1. amorphous Ge2O3 on Ge: ML-r²SCAN with hybrid band edges (remark: a learned potential made the glass; this method failed a lab check) ΔE_c (barrier for electrons) 1.48 eV
2. Pb0.5Sr0.5SnO3/LaScO3 on a (001) KTaO3 substrate: an ML model of a dielectric-dependent hybrid+SOC (remark: this method failed a lab check) conduction band step from Sr0.5Pb0.5SnO3 to LaScO3 2.35 eV
3. SnGe4S4Se in #160: ML-r²SCAN+rVV10 estimated bandgap 0.75 eV
4. amorphous Cu57Al43 oxide: ML-r²SCAN+rVV10 (remark: a learned potential made the glass) modulus of elasticity 105 GPa